{"formula": "Sr0.5Pb0.5SnO3/Ba0.5Ca0.5HfO3 on PbHfO3(001)", "xc": "an ML model of a dielectric-dependent hybrid+SOC", "remark": "this method failed a lab check", "barrier height for holes going from Sr₀.₅Pb₀.₅SnO₃ to Ba₀.₅Ca₀.₅HfO₃ [eV]": 0.88}